Output of a DFT surrogate for materials that may not exist (not first-principles results).

We ran an ML model of a learned potential on amorphous Si48Ta45Mg7 oxynitride with 27% N and found that its density ρ is 5.04 g/cc.
When a-Si0.9Ta0.1Ox is calculated with an ML model of a learned potential, the density ρ is 2.68 g/cc.
We ran an ML model of a learned potential on a-Si0.51La0.43Mg0.06Ox and found that its density ρ is 4.33 g/cc.
When amorphous Si80Y20 oxynitride with 26% N is calculated with an ML model of a learned potential, the density ρ is 3.09 g/cc.
When amorphous silicon lanthanum oxynitride (Si0.5La0.5O0.875N0.583) is calculated with an ML model of a learned potential, the density ρ is 4.90 g/cc.
When a-Si0.74Al0.26Ox is calculated with an ML model of a learned potential, the density ρ is 2.29 g/cc.
When a-Si0.52Al0.29Mg0.19Ox is calculated with an ML model of a learned potential, the density ρ is 2.49 g/cc.
We ran an ML model of a learned potential on a-Al0.53Ge0.26Ta0.16Ti0.05Ox and found that its density ρ is 4.08 g/cc.
When amorphous Mg39Sc30Si16Y15 oxide is calculated with an ML model of a learned potential, the density ρ is 3.63 g/cc.
When amorphous Si37Cr26Te26Se11 is calculated with an ML model of a learned potential, the density ρ is 3.96 g/cc.
When amorphous Si57Nb40Y3 oxide is calculated with an ML model of a learned potential, the density ρ is 3.17 g/cc.
When a-Se0.63Sn0.28As0.09 is calculated with an ML model of a learned potential, the density ρ is 4.81 g/cc.
We ran an ML model of a learned potential on a-Te0.56Ge0.35Si0.09 and found that its density ρ is 5.08 g/cc.
We ran an ML model of a learned potential on amorphous Si54Sc46 oxynitride with 38% N and found that its density ρ is 3.23 g/cc.
We ran an ML model of a learned potential on a-Te0.86As0.14 and found that its density ρ is 5.75 g/cc.
We ran an ML model of a learned potential on a-Si0.46Al0.36Sc0.18Ox and found that its density ρ is 2.66 g/cc.
We ran an ML model of a learned potential on a-Mg0.59Y0.32Ga0.09Ox and found that its density ρ is 3.96 g/cc.
We ran an ML model of a learned potential on a-S0.31Sb0.26Si0.22Se0.21 and found that its density ρ is 3.37 g/cc.
We ran an ML model of a learned potential on a-S0.5Ge0.26Si0.24 and found that its density ρ is 2.41 g/cc.
When amorphous silicon tantalum oxynitride (Si0.76Ta0.24O1.875N0.163) is calculated with an ML model of a learned potential, the density ρ is 3.47 g/cc.
When amorphous Si55Al25Sr10Ta10 oxynitride with 40% N is calculated with an ML model of a learned potential, the density ρ is 3.63 g/cc.
When amorphous As18Si13Te35Se34 is calculated with an ML model of a learned potential, the density ρ is 4.39 g/cc.
We ran an ML model of a learned potential on a-Si0.7Sc0.25Y0.05Ox and found that its density ρ is 2.65 g/cc.
We ran an ML model of a learned potential on amorphous silicon aluminum oxynitride (Si0.85Al0.15O1.003N0.615) and found that its density ρ is 2.66 g/cc.
When amorphous Sb13Ge6As6S75 is calculated with an ML model of a learned potential, the density ρ is 2.92 g/cc.
When amorphous As12S88 is calculated with an ML model of a learned potential, the density ρ is 2.25 g/cc.
We ran an ML model of a learned potential on amorphous silicon lanthanum magnesium oxynitride (Si0.79La0.15Mg0.06O1.052N0.542) and found that its density ρ is 3.33 g/cc.
We ran an ML model of a learned potential on a-Te0.5Se0.35As0.15 and found that its density ρ is 5.11 g/cc.
When a-Sb0.33S0.19Ga0.19Se0.15Si0.14 is calculated with an ML model of a learned potential, the density ρ is 4.49 g/cc.
We ran an ML model of a learned potential on a-Al0.42Si0.41Ta0.17Ox and found that its density ρ is 3.37 g/cc.
When amorphous silicon strontium yttrium oxynitride (Si0.53Sr0.28Y0.19O0.812N0.542) is calculated with an ML model of a learned potential, the density ρ is 3.81 g/cc.
When amorphous As24S7Se69 is calculated with an ML model of a learned potential, the density ρ is 4.05 g/cc.